Estimates, from a fitted model

Columns: ML-estimated Young's modulus [gigapascals]; ML-estimated thermal conductivity [W/(m K)]
Ge₂Mn₂Nd = 138 4.14
TiCo₁₂ (I4/mmm, No. 139) = 215 38.6
MoTaMn = 277 23.3
ScV3Si4 = 266 10.0
ScZrTaNbO₄ = 258 8.8
B₉Fe₂ = 387 33.6
AlNbV = 208 11.9
Ni₄Sb₉.₅₆Sn₂.₄₄ = 104 18.2